Estimated by a model fitted to DFT

ML-r2SCAN+rVV10 predicts that I4/mmm ZrH$_{2}$ (112) grown on Fm-3m HoS (100) has a work of separation of 1.45 J/m2.

ML-r2SCAN+rVV10 gives R-3m GeSb$_{2}$Te$_{4}$ (0001) grown on P-42$_{1}$m BaSe$_{3}$ (100) a work of separation of 0.34 J/m2.